Task: estimate the ML-r2SCAN meta-GGA result for TiRh4Zn2Sn (P-421m).
Answer: shear modulus G 78 GPa